Estimates, from a fitted model

# ML-estimated E_g [eV]; ML-estimated polycrystalline shear modulus [GPa]; ML-estimated melting point [K]; ML-estimated highest optical phonon frequency [cm⁻¹]
Mn$_{0.5}$Zn$_{0.5}$SiN$_{2}$ is 3.78 100 1822 940
Ba$_{3}$K$_{6}$Ge$_{5}$Se$_{4}$S$_{12}$ is 2.90 12.4 1053 440
platinum manganese oxide Pt$_{0.17}$Mn$_{0.83}$O is 2.47 57 1854 510
TmSr$_{2}$AsO$_{6}$ is 4.49 79 2180 810
B2CdS4 is 3.48 28.6 1110 750
gallium aluminum selenide Ga$_{1.29}$Al$_{0.71}$Se$_{3}$ (P6$_{1}$) is 2.61 22.3 1241 390
rubidium cesium lead bromide Rb$_{0.97}$Cs$_{0.03}$Pb$_{2}$Br$_{5}$ is 3.50 7.9 718 150
EuCdGe0.9Sn0.1Te4 is 1.32 13.5 1001 220